Estimates for ideal, clean interfaces

BeTe (110) on an InGaP₂ (112) [zincblende (110)] substrate by ML-predicted r2SCAN+rVV10 => ideal work of separation (W_sep) 1.51 J m-2
P63/mmc Cd(10-11) on Pbca ZnSb(001) by ML-predicted r2SCAN+rVV10 (remark: this method failed a lab check: work of separation) => ideal work of separation (W_sep) 0.88 J m-2
HfC (100) on an InBi (001) substrate by ML-predicted r2SCAN+rVV10 => ideal work of separation (W_sep) 0.71 J m-2
K (110) bonded to Li-terminated LiAlO₂ (101) (γ-LiAlO2 type) by ML-predicted r2SCAN+rVV10 (remark: this method failed a lab check: a work of adhesion's change between two substrates) => separation work 0.38 J m-2